Surrogate-model predictions

Formula & Symmetry & System & Functional & Diffusion barrier [eV] \\
\hline
Al2O3 & R-3c & Li hopping via vacancies, corundum, on Al's site, paired with a vacancy of Al, charge -5 & ML-predicted r2SCAN & 2.12 \\